Surrogate-model predictions

[estimated r²SCAN] GeO2 (space group P42/mnm), Pd migration by the interstitial mechanism, rutile, charge +4: migration barrier = 1.84 eV
[estimated HSE06] InP (space group F-43m, No. 216), interstitial molybdenum diffusion, zinc-blende, +3 charge state: migration barrier = 1.85 eV
[ML-estimated HSE06] Si (space group Fd-3m), Hf migration by the vacancy mechanism, diamond-cubic, on Si's site, paired with a vacancy of Si, charge 0: migration barrier = 2.37 eV
[surrogate r²SCAN] SiC (space group P6_3mc, No. 186), carbon-vacancy-assisted migration of carbon-site arsenic, 4H, +2 charge state: migration barrier = 5.44 eV
[surrogate r²SCAN] ZrO2 (space group P21/c), Te migration by the vacancy mechanism, monoclinic, on O's site, paired with a vacancy of O, charge +2: migration barrier = 2.68 eV
[ML-predicted HSE06] C (space group Fd-3m), Fe migration by the vacancy mechanism, diamond-cubic, on C's site, paired with a vacancy of C, charge +2: migration barrier = 7.7 eV
[ML-HSE06] CdTe (space group F-43m), C migration by the vacancy mechanism, zinc-blende, on Te's site, paired with a vacancy of Te, charge -2: migration barrier = 1.92 eV
[ML-estimated r²SCAN] GaN (space group P6_3mc, No. 186), interstitial sulfur diffusion, wurtzite, +2 charge state: migration barrier = 1.29 eV